Estimates, from a fitted model

# ML-estimated Poisson's ratio; ML-estimated Young's modulus [GPa]; ML-estimated modulus of compression [GPa]; ML-estimated Debye temperature Θ_D [K]; ML-estimated thermal conductivity κ [W/mK]
Ti2Al0.73Sn0.27C 0.19, 260, 145, 637, 29
BaTiH6O6 0.29, 54, 37.8, 369, 1.1
Fe3Ga6In5Sc3Se24 0.29, 51, 42.5, 217, 1.2
TmVS4 (I41/amd) 0.32, 62, 63, 268, 2.8
FeI3 0.26, 20, 12.8, 120, 1.1
Ti6AlPC4 0.20, 320, 177, 748, 22
Pr2BaTe4Sn3S6 0.28, 47, 36.4, 200, 0.54
In2Sb 0.38, 35, 43.7, 135, 26
Ta3AsC 0.30, 270, 237, 331, 15
Mg8Si3Se14 0.27, 65, 49.4, 282, 1.6
Si3Rh2WO12 0.28, 210, 148, 526, 6.5
Ga0.75In0.25P 0.26, 120, 82, 398, 19
Mn2As2S7 0.26, 44, 29.5, 247, 2.7
LuAg (Pm-3m) 0.32, 90, 81, 213, 44
TaNb2 0.38, 120, 181, 259, 41
Ni4Sb6.8Sn5.2 0.28, 110, 85, 252, 26
PrGa12 0.27, 90, 69, 280, 23
Y2HoTaO7 0.26, 220, 154, 472, 1.1
EuBr3 0.29, 29, 23.8, 149, 1.1
Y0.9Ca0.1CrO3 0.27, 260, 204, 615, 3.9
TiZr4WS4 0.27, 200, 141, 380, 6.2
KAgPbS2 0.30, 44, 33.6, 187, 0.57
VWTe 0.28, 100, 75, 219, 7.2
Ba0.42Ni4P9.3Pd2.7 0.30, 160, 136, 392, 12
AlB2Pd2 0.32, 200, 188, 391, 28
Pr2Mg3Ti3Co2O15 0.28, 220, 164, 578, 2.4
Cu2Ga0.1Ge0.9S3 0.29, 77, 71, 320, 2.0
SrSb 0.26, 51, 38.0, 213, 1.8
Zr18Nb3Al3Si4C13 0.21, 290, 166, 539, 17
ZnOP0.036As0.004 0.35, 120, 138, 419, 13